Machine-learning estimates, not calculations

[ML-predicted r2SCAN] BeO, vacancy-assisted Ga on O sites (with V_O) with charge -1, wurtzite: kinetic barrier to long-range diffusion = 4.4 eV
[surrogate r2SCAN] garnet Y3Al5O12, Zr in interstitial configuration, q = +4: energy barrier for diffusion (excluding formation) = 1.52 eV
[estimated r2SCAN] GaP (F-43m), La migration by the interstitial mechanism, zinc-blende, charge +3: kinetic barrier to long-range diffusion = 1.45 eV
[surrogate HSE06] θ-Al2O3, Mn on the Al site paired with a Al vacancy with charge +1: kinetic barrier to long-range diffusion = 3.12 eV